Surrogate-model predictions for materials that may not exist (not first-principles results):

orthorhombic WGa$_{2}$N$_{4}$ (space group Pmn2$_{1}$), (010)-oriented surface by ML-DFT (r2SCAN) → E$_{vac}$ − E$_{VBM}$ 6.15 eV
orthorhombic Ag$_{3}$CsO$_{2}$ (space group Pca2$_{1}$), (100)-oriented surface, from the bulk band edges by ML-DFT (r2SCAN) → E$_{vac}$ − E$_{VBM}$ 3.90 eV